Estimates, from a fitted model

For each compound: ML-estimated energy gap [eV]; ML-estimated bulk modulus [GPa]; ML-estimated volume per atom [Å³]; ML-estimated heat of formation [eV/atom]; ML-estimated high-frequency dielectric constant
RbEuBr3 [P4/mbm] | 2.89, 18, 38.1, -2.25, 2.8
RbReClO3 | 2.69, 14, 21.0, -1.80, 3.1
BaTiCu4P4S17 | 1.57, 32, 22.0, -0.68, 6.0
Ba2SbInO6 | 3.08, 160, 14.06, -2.51, 4.1
CsY9(Cd2Se9)2 | 1.97, 55, 28.5, -1.76, 5.8
AlV2YO8 | 3.22, 140, 12.19, -2.98, 4.0
InAgSeS | 1.60, 47, 25.6, -0.49, 6.6
K2SeO3 | 4.97, 25, 18.59, -1.67, 2.6